Surrogate-model predictions

Formula & Case & Method & Activation energy for migration [eV] \\
\hline
orthorhombic Si2N2O & mobile interstitial C, q = -2 & estimated r2SCAN & 2.18 \\